Estimates, from a fitted model

# ML-estimated Debye temperature θ_D [K]; ML-estimated volume per atom [Å³]
Ir0.455Cr0.455Se2: 240, 19.90
Ta$_2$V$_{0.64}$Si$_{3.36}$: 480, 14.58
HoSi2Os: 320, 17.00
Ta$_{1.03}$V$_{1.97}$: 290, 15.29
BaCrCoAs$_2$: 280, 20.6
SrRuAsO: 290, 18.10
Sb$_2$Te$_{1.3}$S$_{1.7}$: 180, 27.9
CaBi$_2$Ir (space group P6$_3$/mmc): 160, 25.2